Machine-learning estimates for possibly hypothetical materials (not first-principles results).

BiAcAlScO6 (space group F-43m)
functional: ML-hybrid DFT (HSE06)
total (electronic + ionic) dielectric constant: 57.7